These calculated values have been blurred a little, so none is exact

zinc-blende ZnTe, Cl_Te bound to a nearest-neighbour Te vacancy in charge state +1 by approximate HSE06 -> migration barrier (in all three dimensions) 2.08 eV